Hf₂TcGe₆ (#2)
functional: ML-r2SCAN
Drude plasma energy ħΩ_p: 2.72 eV

Tl2Al2US6 (C2/m)
functional: ML-r2SCAN
enthalpy of formation: -1.19 eV per atom

amorphous Ge₄₂Te₂₅S₃₃
functional: ML-r2SCAN+rVV10
remark: a learned potential made the glass
Young's modulus: 25.6 GPa

amorphous W₁₇Sb₂₆Te₂₈Se₂₉
functional: ML-r2SCAN+rVV10
remark: a learned potential made the glass
formation energy E_f: -0.16 eV per atom